NaTlUBr$_{6}$ (P$\bar{3}$1c), (10$\bar{1}$0) face, from the bulk band edges by ML-HSE06 -> E$_{vac}$ − E$_{VBM}$ 6.75 eV
SrAg$_{2}$F$_{4}$ (Cmmm), (131) face, from the bulk band edges by ML-HSE06 -> E$_{vac}$ − E$_{VBM}$ 6.71 eV